Mg14In10SiGe4Bi3 in P4/nmm
functional: ML-r2SCAN
E_form: -0.15 eV/atom